Estimates for ideal, clean interfaces

We ran surrogate r2SCAN+rVV10 on cubic InSb(100) with an orthorhombic Pd2B(010) overlayer (remark: this method failed a lab check: work of separation) and found that its ideal work of separation is 1.73 J/m^2.

When R-3m KPrS2(10-14) on C2/m BaBiO3(111) is calculated with surrogate r2SCAN+rVV10, the ideal work of separation is 1.05 J/m^2.

When Fm-3m ZrC(100) on P-3m1 PtSe2(0001) is calculated with surrogate r2SCAN+rVV10, the ideal work of separation is 0.88 J/m^2.

When the B-ended CuAl2-type W2B(001)–Ce(001) interface is calculated with surrogate r2SCAN+rVV10 (remark: this method has passed no lab check, and failed one on pairs that react), the ideal work of separation is 3.69 J/m^2.

We ran surrogate r2SCAN+rVV10 on cubic Cs2TeBr6(111) with a trigonal HfTe2(0001) overlayer (remark: this method failed a lab check: work of separation) and found that its ideal work of separation is 0.25 J/m^2.

We ran surrogate r2SCAN+rVV10 on C2/c Pd5B2(100) on Pnma TiSi(110) and found that its ideal work of separation is 3.03 J/m^2.

We ran surrogate r2SCAN+rVV10 on trigonal Sm2O2S(0001) with a fcc Au(111) overlayer (remark: this method failed a lab check: work of separation) and found that its ideal work of separation is 0.82 J/m^2.

When C2/m Sr2Ru3O10(100) on P213 RhSi(111) is calculated with surrogate r2SCAN+rVV10, the ideal work of separation is 2.78 J/m^2.

When hexagonal NbN(10-10) with a cubic ScAl3(100) overlayer is calculated with surrogate r2SCAN+rVV10, the ideal work of separation is 3.26 J/m^2.

We ran surrogate r2SCAN+rVV10 on zinc-blende ZnTe(111)B with an α-Pa(110) overlayer (remark: this method failed a lab check: work of separation) and found that its ideal work of separation is 1.92 J/m^2.

We ran surrogate r2SCAN+rVV10 on cubic Pd3Sn(111) with a hexagonal WN(10-10) overlayer and found that its ideal work of separation is 1.45 J/m^2.

We ran surrogate r2SCAN+rVV10 on perovskite NdScO3(001) with a tetragonal BiOCl(001) overlayer and found that its ideal work of separation is 0.62 J/m^2.

We ran surrogate r2SCAN+rVV10 on cubic FeNi3(100) with a CsCl-type PrHg(100) overlayer and found that its ideal work of separation is 3.65 J/m^2.

When tetragonal Mo2B(001) with a L12 VRh3(110) overlayer is calculated with surrogate r2SCAN+rVV10, the ideal work of separation is 5.26 J/m^2.

We ran surrogate r2SCAN+rVV10 on hexagonal Ta3AlC2(0001) with a bcc Ta(110) overlayer and found that its ideal work of separation is 5.65 J/m^2.

We ran surrogate r2SCAN+rVV10 on I4/mmm Sr2ZnN2(110) on I41/a CaWO4(101) and found that its ideal work of separation is 1.23 J/m^2.

We ran surrogate r2SCAN+rVV10 on orthorhombic VB(111) with a hexagonal Sr(10-10) overlayer and found that its ideal work of separation is 1.97 J/m^2.

We ran surrogate r2SCAN+rVV10 on fcc Cu(110) with a C40 TaGe2(10-11) overlayer and found that its ideal work of separation is 2.95 J/m^2.

We ran surrogate r2SCAN+rVV10 on cubic CdS(110) with a monoclinic Ba3As14(010) overlayer and found that its ideal work of separation is 0.43 J/m^2.

When C49 ZrSi2(010) with a cubic TmAu(110) overlayer is calculated with surrogate r2SCAN+rVV10, the ideal work of separation is 2.99 J/m^2.

We ran surrogate r2SCAN+rVV10 on cubic BaSnO3(100) with a tetragonal Hf3Te2(001) overlayer (remark: this method failed a lab check: work of separation) and found that its ideal work of separation is 0.52 J/m^2.

We ran surrogate r2SCAN+rVV10 on the FeB-type TiSi(001)–Fe(110) interface (remark: this method has passed no lab check, and failed one on pairs that react) and found that its ideal work of separation is 3.95 J/m^2.

We ran surrogate r2SCAN+rVV10 on rhombohedral TlBiS2(10-14) with a tetragonal Co2B(101) overlayer (remark: this method failed a lab check: work of separation) and found that its ideal work of separation is 1.88 J/m^2.

We ran surrogate r2SCAN+rVV10 on C15 NdPt2(100) with a cubic Ba3SnO(111) overlayer and found that its ideal work of separation is 2.11 J/m^2.

We ran surrogate r2SCAN+rVV10 on pyrochlore La2Zr2O7(110) with a SiC(110) (F-43m) overlayer and found that its ideal work of separation is 1.32 J/m^2.

We ran surrogate r2SCAN+rVV10 on orthorhombic PtSi(011) with an orthorhombic Ti3B4(001) overlayer and found that its ideal work of separation is 3.33 J/m^2.

When hexagonal Mo2GaC(10-10) with a cubic HfN(100) overlayer is calculated with surrogate r2SCAN+rVV10, the ideal work of separation is 3.14 J/m^2.

When TaN(11-20) (P-62m) with a bcc W(100) overlayer is calculated with surrogate r2SCAN+rVV10, the ideal work of separation is 4.28 J/m^2.

We ran surrogate r2SCAN+rVV10 on cubic C(111) with a hexagonal NiSb(0001) overlayer (remark: this method failed a lab check: work of separation) and found that its ideal work of separation is 4.21 J/m^2.

We ran surrogate r2SCAN+rVV10 on β′-NbRu(101) with a MAX-phase Ti2AlN(10-10) overlayer and found that its ideal work of separation is 3.07 J/m^2.

We ran surrogate r2SCAN+rVV10 on the fluorite-type PbF2(110)–Cu3Au(111) interface (remark: this method failed a lab check: a work of adhesion's change between two substrates) and found that its ideal work of separation is 0.51 J/m^2.

When CsCl-type NdHg(110) with an orthorhombic CoB(210) overlayer is calculated with surrogate r2SCAN+rVV10, the ideal work of separation is 2.94 J/m^2.